compound; method; remark; effective work function [eV]
crystalline MoTaN₂/SiO₂; ML-DFT-r2SCAN; "a learned potential made the glass; this method failed a lab check"; 4.7
Pt₃W/ZrO₂; ML-DFT-r2SCAN; "a learned potential made the glass; this method failed a lab check"; 4.7
crystalline TaW/ZrO₂; ML-DFT-r2SCAN; "a learned potential made the glass; this method failed a lab check"; 3.8
crystalline HfNb on amorphous HfSiO4 with 7 O/nm² between them; ML-DFT-r2SCAN; "a learned potential made the glass; this method failed a lab check"; 3.9
Y₃Nb/HfO₂; ML-DFT-r2SCAN; "a learned potential made the glass; this method failed a lab check"; 3.3
Pd₃Mo/ZrO₂; ML-DFT-r2SCAN; "a learned potential made the glass; this method failed a lab check"; 4.6
Be₃Ba/HfO₂, interfacial oxygen 2 nm⁻²; ML-DFT-r2SCAN; "a learned potential made the glass; this method failed a lab check"; 3.3
Os3Sn on amorphous SiO2; ML-DFT-r2SCAN; "a learned potential made the glass; this method failed a lab check"; 4.4